ML estimates for materials that may not exist.

At the ML-r²SCAN level, NaAgSe (P4/nmm) shows an electronic permittivity of 6.71.
At the ML-HSE level, SrCa2RaSe4 (P4/mnc) shows an electronic permittivity of 4.90.